Calculated results with some random noise added

[approximate HSE06] monoclinic HfO2, C–S defect pair (CO–SO) (remark: a level of C_O–S_O may be missing): transition level above valence band (+2/+1) = 2.67 eV